# ML estimates for real and hypothetical materials (not simulated directly)

Crystal  Space group  Method  Remark  Result
NbNiB3  Cmcm  ML-r²SCAN  -  DOS at the Fermi level 0.359 per eV per atom
tetragonal Ta₂AuRh  #99  ML-r²SCAN  -  Young's modulus of elasticity 194 GPa
Sr2HfTe4  Pbam  ML-r²SCAN  -  r2SCAN Eg w/o SOC 0.66 eV
a-B₆₆N₁₈Si₁₆ (mass density 2.446 g cm⁻³)  -  ML-r2SCAN+rVV10  a learned potential made the glass; the potential biases the coordination  ⟨CN⟩ 4.6
monoclinic Ti₂Cr₄In₃C₃  #15  ML-r²SCAN  -  root-mean-square Fermi velocity 1.95 ×10⁵ m/s
junction between Cd₀.₆₈₇₅Zn₀.₃₁₂₅Se and GaSb₀.₆₂₅As₀.₃₇₅, (001) orientation, at the in-plane lattice constant of GaAs  -  ML-HSE06+SOC  -  predicted energy gap of the second layer 0.71 eV
hexagonal CaRh₂GeSi  #174  ML-r²SCAN  -  lowest bare plasma energy over all polarisations 3.15 eV
hexagonal Ca₂CuAl₃  #194  ML-r²SCAN  -  ρλ along the worst axis 25.2 ×10⁻¹⁶ Ω m²